Surrogate-model predictions

Task: estimate the surrogate r2SCAN+rVV10 result for bcc Nb(110) deposited on bcc Mo(100).
Answer: ideal work of separation 4.78 J m⁻²

Task: estimate the surrogate r2SCAN+rVV10 result for hexagonal TaSi₂(0001) deposited on cubic GaAs(100) (remark: this method failed a lab check: work of separation).
Answer: ideal work of separation 1.97 J m⁻²

Q: What does surrogate r2SCAN+rVV10 give for orthorhombic FeP₂(101) deposited on cubic CuBr(100)?
A: The ideal work of separation is 0.95 J m⁻².

Task: estimate the surrogate r2SCAN+rVV10 result for fcc Cu(100) deposited on orthorhombic BaNb₂O₆(010) (remark: this method failed a lab check: work of separation).
Answer: ideal work of separation 0.85 J m⁻²

Q: What does surrogate r2SCAN+rVV10 give for CrB-type TaB(001) deposited on fcc Au(100)?
A: The ideal work of separation is 3.38 J m⁻².

Task: estimate the surrogate r2SCAN+rVV10 result for P42/mnm MoO2(100) on P-3m1 Sm2O2Se(01-11) (remark: this method failed a lab check: work of separation).
Answer: ideal work of separation 0.9 J m⁻²

Q: What does surrogate r2SCAN+rVV10 give for P63/mmc AuSn(10-11) on Pm-3m LaPd3(100)?
A: The ideal work of separation is 2.62 J m⁻².

Task: estimate the surrogate r2SCAN+rVV10 result for P63/mmc Ti2GaN(0001) on P63/mmc K3As(0001) (remark: this method failed a lab check: work of separation).
Answer: ideal work of separation 0.95 J m⁻²

Task: estimate the surrogate r2SCAN+rVV10 result for Rh(001)/MoC(101̄0) (tungsten carbide type) (remark: this method has passed no lab check, and failed one on pairs that react).
Answer: ideal work of separation 5.35 J m⁻²

Q: What does surrogate r2SCAN+rVV10 give for Mg(0001) on NbB(010) (CrB structure) (remark: this method has passed no lab check, and failed one on pairs that react)?
A: The ideal work of separation is 2.61 J m⁻².

Q: What does surrogate r2SCAN+rVV10 give for trigonal Pd₃P₂S₈(0001) deposited on trigonal TiS₂(0001)?
A: The ideal work of separation is 0.14 J m⁻².

Task: estimate the surrogate r2SCAN+rVV10 result for cubic CoAl(110) deposited on tetragonal Ni₃P(110).
Answer: ideal work of separation 3.32 J m⁻²

Task: estimate the surrogate r2SCAN+rVV10 result for cubic LaTe(100) deposited on TiO₂(100) [P4₂/mnm] (remark: this method failed a lab check: work of separation).
Answer: ideal work of separation 1.61 J m⁻²

Task: estimate the surrogate r2SCAN+rVV10 result for WC-type MoP(101̄1) deposited on β′-TaRu(110).
Answer: ideal work of separation 4.72 J m⁻²

Task: estimate the surrogate r2SCAN+rVV10 result for CsCl-type ThTe(110) deposited on fcc Cu(100).
Answer: ideal work of separation 2.21 J m⁻²

Task: estimate the surrogate r2SCAN+rVV10 result for loellingite FeAs₂(001) deposited on hexagonal AlN(0001)A.
Answer: ideal work of separation 2.29 J m⁻²

Task: estimate the surrogate r2SCAN+rVV10 result for Cmcm HfSi2(021) on Pm-3m MgAu(111).
Answer: ideal work of separation 1.99 J m⁻²

Q: What does surrogate r2SCAN+rVV10 give for P6/mmm HfB2(10-11) on I-42m V3S(100)?
A: The ideal work of separation is 3.84 J m⁻².

Task: estimate the surrogate r2SCAN+rVV10 result for tetragonal TiGa₃(101) deposited on tetragonal W₂B(211).
Answer: ideal work of separation 4.03 J m⁻²

Task: estimate the surrogate r2SCAN+rVV10 result for cubic TiIr₃(110) deposited on cubic LaAlO₃(110) (remark: this method failed a lab check: work of separation).
Answer: ideal work of separation 2.48 J m⁻²

Task: estimate the surrogate r2SCAN+rVV10 result for tetragonal Sn(101) deposited on B2 TiRe(100).
Answer: ideal work of separation 3.97 J m⁻²

Task: estimate the surrogate r2SCAN+rVV10 result for K(110) on Sr-ended SrHfO3(101) (orthorhombic perovskite structure) (remark: this method failed a lab check: a work of adhesion's change between two substrates).
Answer: ideal work of separation 0.33 J m⁻²

Task: estimate the surrogate r2SCAN+rVV10 result for cubic V₃Sn(100) deposited on tetragonal RbAlF₄(001) (remark: this method failed a lab check: work of separation).
Answer: ideal work of separation 0.18 J m⁻²

Q: What does surrogate r2SCAN+rVV10 give for C2/m TiO(20-1) on Fm-3m YP(100)?
A: The ideal work of separation is 1.36 J m⁻².

Task: estimate the surrogate r2SCAN+rVV10 result for bcc K(100) deposited on rhombohedral Ni₃C(112̄3).
Answer: ideal work of separation 1.54 J m⁻²

Q: What does surrogate r2SCAN+rVV10 give for tetragonal Ta₅Ge₃(101) deposited on fcc Al(111)?
A: The ideal work of separation is 2.81 J m⁻².

Q: What does surrogate r2SCAN+rVV10 give for I4/mcm Zr2Ni(211) on I4/mmm In(110)?
A: The ideal work of separation is 2.97 J m⁻².

Q: What does surrogate r2SCAN+rVV10 give for tetragonal Ba₃TiS₅(001) deposited on orthorhombic PtGeSe(100)?
A: The ideal work of separation is 1.06 J m⁻².

Task: estimate the surrogate r2SCAN+rVV10 result for trigonal Ta₂C(0001) deposited on orthorhombic NdGaO₃(110) (remark: this method failed a lab check: work of separation).
Answer: ideal work of separation 2.55 J m⁻²

Q: What does surrogate r2SCAN+rVV10 give for tetragonal Hf₅Te₄(100) deposited on orthorhombic La₂TiO₅(001) (remark: this method failed a lab check: work of separation)?
A: The ideal work of separation is 1.73 J m⁻².

Task: estimate the surrogate r2SCAN+rVV10 result for tetragonal Na₂HgO₂(001) deposited on tetragonal SnO(001).
Answer: ideal work of separation 0.23 J m⁻²

Task: estimate the surrogate r2SCAN+rVV10 result for cubic LaMg(100) deposited on orthorhombic ScGe(010).
Answer: ideal work of separation 1.56 J m⁻²